Machine-learning estimates, not calculations

| Compound | Method | Work of separation [J/m²] |
|---|---|---|
| I4/m Hf5Te4(100) deposited on Pm-3n Nb3Pt(110) | ML-r²SCAN+rVV10 | 2.42 |
| I4/mcm CoSn2(110) deposited on I4/mcm W2B(101) | ML-r²SCAN+rVV10 | 3.4 |